Surrogate-model predictions

When CsN3(112) on a LiRhO2(10-14) substrate is calculated with surrogate r²SCAN+rVV10, the work of separation W_sep is 1.19 J/m2.
When Pt(111) on a tetragonal GeO2(110) substrate is calculated with surrogate r²SCAN+rVV10 (remark: this method failed a lab check: work of separation), the work of separation W_sep is 1.04 J/m2.
We ran surrogate r²SCAN+rVV10 on Nb3Si(100) on a GeAsSe(001) substrate (remark: this method failed a lab check: work of separation) and found that its work of separation W_sep is 2.12 J/m2.
When a Cd(0001) coating on BaF2(111) is calculated with surrogate r²SCAN+rVV10 (remark: this method failed a lab check: a work of adhesion's change between two substrates), the work of separation W_sep is 0.39 J/m2.
When AuZn(110) on a ScNiSb(110) substrate is calculated with surrogate r²SCAN+rVV10 (remark: this method failed a lab check: work of separation), the work of separation W_sep is 2.06 J/m2.
We ran surrogate r²SCAN+rVV10 on a Mo(110) coating on IrO2(100) (remark: this method has passed no lab check, and failed one on pairs that react) and found that its work of separation W_sep is 4.62 J/m2.
We ran surrogate r²SCAN+rVV10 on Fm-3m TaC(100) on Fm-3m KCl(100) (remark: this method failed a lab check: work of separation) and found that its work of separation W_sep is 0.47 J/m2.
When Ge(110) on a LaGaO3(100) substrate is calculated with surrogate r²SCAN+rVV10, the work of separation W_sep is 1.49 J/m2.
When Y3TaO7(010) on a RbBr(100) substrate is calculated with surrogate r²SCAN+rVV10, the work of separation W_sep is 0.49 J/m2.
We ran surrogate r²SCAN+rVV10 on ScAl3(111) on an InF3(11-20) substrate (remark: this method failed a lab check: work of separation) and found that its work of separation W_sep is 1.93 J/m2.
When FePd(101) on a Cu(111) substrate is calculated with surrogate r²SCAN+rVV10, the work of separation W_sep is 3.28 J/m2.
When HfTe5(010) on a KBiS2(11-20) substrate is calculated with surrogate r²SCAN+rVV10 (remark: this method failed a lab check: work of separation), the work of separation W_sep is 0.26 J/m2.
We ran surrogate r²SCAN+rVV10 on Dy(0001) on a Zr2InN(10-10) substrate and found that its work of separation W_sep is 1.93 J/m2.
We ran surrogate r²SCAN+rVV10 on Pnma PtGe(011) on Fm-3m MgS(100) (remark: this method failed a lab check: work of separation) and found that its work of separation W_sep is 0.47 J/m2.
When I4/m Ti4O5(101) on Fm-3m Co2MnSi(211) is calculated with surrogate r²SCAN+rVV10, the work of separation W_sep is 3.5 J/m2.
We ran surrogate r²SCAN+rVV10 on BaMoO3(110) on an IrGe(001) substrate and found that its work of separation W_sep is 1.11 J/m2.
We ran surrogate r²SCAN+rVV10 on Fe(110) on a Ca(100) substrate and found that its work of separation W_sep is 2.37 J/m2.
We ran surrogate r²SCAN+rVV10 on Ti5Se4(110) on a Bi3Se4(0001) substrate and found that its work of separation W_sep is 0.72 J/m2.
When Fm-3m BaF2(111) on R-3m RbSmSe2(0001) is calculated with surrogate r²SCAN+rVV10, the work of separation W_sep is 0.24 J/m2.
When ZrTe(10-11) on a Mg(0001) substrate is calculated with surrogate r²SCAN+rVV10, the work of separation W_sep is 1.47 J/m2.
We ran surrogate r²SCAN+rVV10 on Tc(10-10) on a RuAl2(111) substrate (remark: this method failed a lab check: work of separation) and found that its work of separation W_sep is 3.96 J/m2.
We ran surrogate r²SCAN+rVV10 on P63/mmc LiO(10-10) on Pnna GeAsSe(001) and found that its work of separation W_sep is 0.23 J/m2.
We ran surrogate r²SCAN+rVV10 on VRh3(100) on a Cu2ZnGeTe4(001) substrate (remark: this method failed a lab check: work of separation) and found that its work of separation W_sep is 3.21 J/m2.
When Pt2Te3(0001) on an Ir4Si5(100) substrate is calculated with surrogate r²SCAN+rVV10, the work of separation W_sep is 0.84 J/m2.